ZrVO₃ (space group #161)
functional: ML-HSE06 hybrid DFT
estimated bandgap energy: 2.63 eV

2L-WO₂Br₂
functional: ML-r²SCAN+rVV10
remark: this method failed a lab check
ideal work of separation: 0.236 J/m²